Estimates, from a fitted model

For each compound: ML-estimated Debye temperature [K]; ML-estimated volume per atom V₀ [Å³]; ML-estimated thermal conductivity [W/(cm K)]; ML-estimated formation enthalpy per atom [eV per atom]; ML-estimated incompressibility [GPa]
TaRuGe: 278 15.2 0.050 -0.46 220
CaCdPd4: 267 17.7 0.430 -0.52 121
Al4LaSb2Te (space group P4/mmm): 257 27 0.087 -0.56 55
PrZn2: 225 22 0.110 -0.39 53
O4Rh2Tl: 267 12.6 0.0461 -0.9 151
Bi2Fe2GePd: 192 18.7 0.056 -0.06 77
Mo0.94Re0.06: 450 15.5 0.98 -0.01 274
Mg(SrSn)6: 216 33 0.0128 -0.65 36.8